Machine-learning estimates, not calculations

Task: estimate the estimated HSE06 result for the nearest-neighbour configuration of a single Sc atom replacing Hf and Lu on the Hf sublattice in HfO2 [Pca21].
Answer: binding energy (Fermi level at the conduction band's bottom) -0.15 eV

Task: estimate the ML-estimated HSE06 result for the first-neighbour pair formed by Li at an interstitial site and the C_i defect in 4H-SiC.
Answer: binding energy (attraction positive) for C_i(+1) + Li_i(+1) → C_i–Li_i(+2) 0.21 eV